Compound & Space group & Case & Method & Remark & Result \\
\hline
Ti₂Ga₃/CdSe(0001) stack & - & - & ML-r2SCAN with HSE06 band edges & this method failed a lab check & hole Schottky barrier 1.9 eV \\
La₄SeSiTe₂ & R3m & - & ML-r2SCAN+rVV10 & - & speed of sound (transverse waves) 2.4 km/s \\
H₆InK₃O₆ & R-3c & - & ML-r2SCAN shifted to the HSE06 gap & - & direct optical absorption onset E_onset at 1 μm⁻¹ 5.3 eV \\
Rb2In2GeSe6 & Cc & - & ML-r2SCAN+rVV10 & - & transverse contraction ratio 0.30 \\
C₆H₃KCl₂O₄ & P6₃/m & - & ML-r2SCAN+rVV10 & - & splitting of the top two valence bands 0.00 eV \\
Ac2O2Se & P-3m1 & Ac vacancy, in the growth that favours it most & ML-r2SCAN with HSE06 band edges & further charges may be stable & formation energy (charge -1, Fermi level at VBM) 5.3 eV \\
CsNbO₁₃Ti₃Zr₂ & P-1 & - & ML-r2SCAN shifted to the HSE06 gap & - & n(0) 2.0 \\
CsKSiS3 & C2/m & - & ML-r2SCAN+rVV10 shifted to the HSE06 gap & - & predicted onset energy in excess of the band gap Eg 0.46 eV \\
HfO₆SnY₂ & R3 & - & ML-r2SCAN+U+rVV10 & - & magnetic moment per atom 0.00 μB/atom \\
Ca₃CuIn₁₇Pb₆Sm & C2 & - & ML-r2SCAN & - & ωp,min 3.2 eV \\
CaTe₆ & Fddd & - & ML-r2SCAN & - & phonon contribution to the Helmholtz free energy (T = 298 K) -69 meV atom⁻¹ \\
Cu₃Li₂ & I4/mmm & - & ML-r2SCAN+rVV10 & - & mean interband ε″ (800–2500 nm) 18 \\
Cu2CrZrS4 & P2/m & - & ML-r2SCAN & - & magnetic moment per atom 0.00 μB/atom \\
KNdS2 & R-3m & - & ML-r2SCAN+rVV10 & - & volume 27 A^3/atom \\
LaRu₂/SiGe(001) stack & - & - & ML-r2SCAN with HSE06 band edges & this method failed a lab check & hole Schottky barrier 0.5 eV \\
Co(SeO4)F & P-1 & - & ML-r2SCAN+U & - & phonon contribution to the Helmholtz free energy (T = 50 K) 72 meV atom⁻¹ \\
CrIr₁₂Ti₃ & P4/mmm & - & ML-r2SCAN & - & C_abs/V of a small sphere in water (400–700 nm) 6.5 μm²/μm³ \\
Hf8CrC4 & C2/m & - & ML-r2SCAN & - & density of states at the Fermi energy 0.43 per eV per atom \\
As₇Ca₂Pd₁₂ & P-3 & - & ML-r2SCAN & - & imaginary part of the interband dielectric function at 5 eV 6.4 \\
C₇H₄N₂O₂S & P2₁ & - & ML-r2SCAN+rVV10 shifted to the HSE06 gap & - & direct optical absorption onset E_onset at 10 μm⁻¹ 3.2 eV \\
GaSc₂V₃ & R-3m & - & ML-r2SCAN & - & crystal binding energy relative to isolated atoms 4.3 eV per atom \\
Cu₃O₄Ra & Cmmm & - & ML-r2SCAN & - & magnetisation μ0M 0.00 T \\
Fe7Ga(PO4)8 & P1 & - & ML-HSE06 & - & Δn 0.03 \\
Co₃Fe₅Nb₃Pd₁₀ & P-6m2 & - & ML-r2SCAN & - & R at the reflectance dip 57 % \\